ML estimates for known or invented materials (not calculations)

Crystal  Symmetry  System  Functional  Remark  Result
Li3NpO4  I4/mmm  O vacancy  ML-DD-RSH-CAM  further charges may be stable  transition level above valence band (+1/0) 3.55 eV
MnRuOsGe  F-43m  -  ML-r2SCAN  -  bulk modulus 254 GPa
SrPt2RhAl  Amm2  -  ML-r2SCAN  -  plasma frequency 3.39 eV
HfO₂-La₂O₃-SiO₂ glass (molar ratio 89.1:3.6:7.3)  -  -  ML-r2SCAN with HSE06's shift  a learned potential made the glass; this method failed a lab check  estimated Tauc gap 5.57 eV
LaBiO3  Cm  -  ML-r2SCAN and HSE06  -  electronic permittivity 4.07
C₁₂H₈As₂O₄S  C2/c  -  ML-r2SCAN+rVV10  -  mean electron effective mass 3.8 m_e
Mn2CoZnN  P4/mmm  -  ML-PBEsol  -  phonon-limited resistivity at 300 K 50 μΩ cm
Si₀.₆₈H₀.₃₂ glass (ρ = 1.790 g/cm³)  -  -  ML-r2SCAN+rVV10  a learned potential made the glass  formation energy 0.21 eV/atom
PdLa₂O₄  Cmce  -  ML-HSE06  -  electronic permittivity 5.22
interface between K(110) and Al-terminated LiAlO₂(101)  -  -  ML-r2SCAN+rVV10  this method failed a lab check  work of separation 1.01 J/m²
interface of KNbO₃ with BiGa₀.₅In₀.₅O₃, (001) orientation, at the in-plane lattice constant of SrHf₀.₂₅Ti₀.₇₅O₃  -  -  an ML model of a dielectric-dependent hybrid+SOC  this method failed a lab check  hole barrier from the first layer into the second -0.80 eV
Mg₂BiSbO₆  R3  substitutional C impurity at the O site (C_O)  ML-r2SCAN with HSE06 band edges  further charges may be stable  transition level above valence band (0/-1) 2.08 eV
PtSb32O47  P42/nnm  -  ML-r2SCAN  -  hole mass 10.2 m_e
CrSc₇  R3̄m  -  ML-r2SCAN, quasi-harmonic to first order  -  mean linear thermal expansion at 300 K by r2SCAN 11.0 10⁻⁶/K
CsCdNpTe3  Cmcm  -  ML-r2SCAN and r2SCAN+rVV10  -  static dielectric constant 11.7
PtRuFe₆  P4/mmm  -  ML-r2SCAN  -  shear modulus 85 GPa
Sr₃K₂PoTeO₉  C2/c  -  ML-r2SCAN0  -  static dielectric constant 12.9
Li6P3PbO13  P-1  -  ML-r2SCAN  -  mean electron effective mass 4.9 m_e
In₄Au₂Sr₃  C2/m  (001)-oriented surface  ML-r2SCAN  -  work function 3.24 eV
ScPd₃(110) on top of Bi₂O₂Se(101), lattice match 2  -  -  ML-r2SCAN+rVV10 with HSE06 band edges  this method failed a lab check  electron barrier -0.58 eV
GdCaSb₄  F4̄3m  (100)-oriented surface  ML-r2SCAN  -  work function 4.11 eV
Al₀.₇₁Si₀.₂₉O₁.₂₈N₀.₂₄ glass  -  -  ML-r2SCAN with HSE06's shift  a learned potential made the glass; this method failed a lab check  estimated Tauc gap 5.44 eV
MoAl₅/β-Ga₂O₃(100) Schottky junction  -  -  ML-r2SCAN with HSE06 band edges  this method failed a lab check  electron barrier -0.04 eV
MgHf₂  I4/mmm  -  ML-r2SCAN  -  estimated band gap 0.00 eV